At the ML-DFT-LDA level, tetragonal BaN4 (P4_2/mnm) shows an enthalpy of formation of -0.42 eV per atom.

At the ML-r²SCAN level, orthorhombic Sc7Hf (Cmcm) shows an enthalpy of formation of 0.06 eV per atom.

At the ML-r²SCAN level, tetragonal ErCuNi2As2 (I-42d) shows an enthalpy of formation of -0.65 eV per atom.

According to ML-r²SCAN, monoclinic Ra2AcRuO6 (C2/m) has an enthalpy of formation of -2.57 eV per atom.

According to ML-r²SCAN, monoclinic AgAl2Ga6 (C2/c) has an enthalpy of formation of 0.08 eV per atom.

According to ML-r2SCAN+rVV10, rhombohedral Ca3La3BiS8 (R-3m) has an enthalpy of formation of -2.18 eV per atom.

According to ML-r2SCAN+rVV10, Sr12Tl2SiTe6Se9 (P21/c) has an enthalpy of formation of -1.86 eV per atom.

At the ML-r²SCAN level, orthorhombic MnSi2AsZnS2 (Pnma) shows an enthalpy of formation of -0.49 eV per atom.

At the ML-r²SCAN level, LaY2Sc6P9 (P-3m1) shows an enthalpy of formation of -1.72 eV per atom.

At the ML-GGA-PBEsol level, trigonal Na3Mg6Sc18Ti5N4 (P-3m1) shows an enthalpy of formation of -0.44 eV per atom.

According to ML-r2SCAN+U, orthorhombic CdGa3(PO4)3 (Imma) has an enthalpy of formation of -2.24 eV per atom.

At the ML-r2SCAN+rVV10 level, hexagonal Hf4C2AsS (P-6m2) shows an enthalpy of formation of -1.33 eV per atom.